Estimates, from a fitted model

# ML-estimated room-temperature thermal conductivity [W/m·K]
CoGe6Na5O16 is 2.77
CsSc9Sn3 is 2.11
GeNdTe3 is 0.68
BiCsTe2 is 0.57
Bi4O12Sn3 is 2.50
SrBr2O6 is 1.63
CaC2O4 is 3.79
Al0.13Ga0.87N is 28.7
CuI3 (Pmmn) is 0.99
RbCd10As7 is 1.11
Fe2P2Dy (I4/mmm) is 11.9
Al10CoO27Y7 is 6.3
Na4Se3Sn is 1.11
VMo3Se8 is 7.9
CuCo0.4Sn1.6S4 is 1.07
Bi2Cl9K3 is 0.476